C9H9Cl2NO [P-1, No. 2], Cl_C–C_Cl double antisite, charge: 0
functional: ML-r²SCAN
energy to exchange two nearby atoms: 2.86 eV

ordered Al0.1In0.15Ga0.75N [P2/m, No. 10], In_Ga–Ga_In double antisite, charge: 0
functional: ML-r²SCAN
energy to exchange two nearby atoms: -0.31 eV

ZrGa3 [I4/mmm], Ga and Zr on each other's sites, charge: 0
functional: ML-r²SCAN
energy to exchange two nearby atoms: 2.64 eV

RuSb [Pnma, No. 62], Ru_Sb–Sb_Ru double antisite, charge: 0
functional: ML-r²SCAN
energy to exchange two nearby atoms: 3.02 eV

Bi2OSe2 [R-3m], Bi and O on each other's sites, charge: 0
functional: ML-r²SCAN+rVV10
energy to exchange two nearby atoms: 4.44 eV

BaTa2V2O11 [R-3m, No. 166], paired Ta-on-V and V-on-Ta antisites, charge: 0
functional: ML-r²SCAN
energy to exchange two nearby atoms: 1.84 eV

SnMn5 [P4/mmm], Mn and Sn on each other's sites, charge: 0
functional: ML-r²SCAN
energy to exchange two nearby atoms: 0.72 eV

Zn3RuO5 [P63/mmc, No. 194], Ru_O–O_Ru double antisite, charge: 0
functional: ML-r²SCAN
energy to exchange two nearby atoms: 6.09 eV

CuPdSe2 [C2/m, No. 12], Se_Pd–Pd_Se double antisite, charge: 0
functional: ML-r²SCAN+rVV10
energy to exchange two nearby atoms: 1.99 eV

MgNi4Ga3 [Im-3m], Ni and Ga on each other's sites, charge: 0
functional: ML-r²SCAN
energy to exchange two nearby atoms: 0.97 eV

Sc5AsS6 [P1, No. 1], S_As–As_S double antisite, charge: 0
functional: ML-r²SCAN
energy to exchange two nearby atoms: 0.13 eV

La4SiAs2Se [P2/m, No. 10], As_Si–Si_As double antisite, charge: 0
functional: ML-r²SCAN+rVV10
energy to exchange two nearby atoms: -0.09 eV

ordered InSb0.5As0.5 [P-4m2, No. 115], As_Sb–Sb_As double antisite, charge: 0
functional: ML-r²SCAN+rVV10
energy to exchange two nearby atoms: -0.14 eV

CaYAgSe3 [Cmcm, No. 63], Ca_Y–Y_Ca double antisite, charge: 0
functional: ML-r²SCAN+rVV10
energy to exchange two nearby atoms: 0.56 eV

ordered In0.875Ga0.125P [F-43m, No. 216], Ga_In–In_Ga double antisite, charge: 0
functional: ML-r²SCAN+rVV10
energy to exchange two nearby atoms: -0.21 eV

Hf2Cu13Ir6Au2 [C2/c, No. 15], Ir_Hf–Hf_Ir double antisite, charge: 0
functional: ML-r²SCAN
energy to exchange two nearby atoms: 1.25 eV

calcium indium sulfide [Imma, No. 74], In_Ca–Ca_In double antisite, charge: 0
functional: ML-r²SCAN+rVV10
energy to exchange two nearby atoms: -0.01 eV

aluminum antimonide [P63mc, No. 186], Sb_Al–Al_Sb double antisite, charge: 0
functional: ML-r²SCAN+rVV10
energy to exchange two nearby atoms: 2.70 eV

Ti5WC6 [C2/m, No. 12], Ti_W–W_Ti double antisite, charge: 0
functional: ML-r²SCAN
energy to exchange two nearby atoms: -0.03 eV

LaPaPb3Se7 [Fm-3m, No. 225], Pb_Se–Se_Pb double antisite, charge: 0
functional: ML-r²SCAN+rVV10
energy to exchange two nearby atoms: 3.42 eV

C11H21NO4 [P21, No. 4], C_N–N_C double antisite, charge: 0
functional: ML-r²SCAN
energy to exchange two nearby atoms: 0.50 eV

sodium lutetium fluoride [P-3, No. 147], Lu_Na–Na_Lu double antisite, charge: 0
functional: ML-r²SCAN+rVV10
energy to exchange two nearby atoms: 1.71 eV

Zn3Si [Pnma, No. 62], Zn_Si–Si_Zn double antisite, charge: 0
functional: ML-r²SCAN
energy to exchange two nearby atoms: 0.24 eV

NbSi3 [I4/mmm, No. 139], Si_Nb–Nb_Si double antisite, charge: 0
functional: ML-r²SCAN
energy to exchange two nearby atoms: 3.84 eV